Surrogate-model predictions

crystal, theory, work of separation per unit area [J m-2]
hexagonal gallium nitride (10-10)/potassium triselenide (110) interface, surrogate r2SCAN+rVV10, 0.62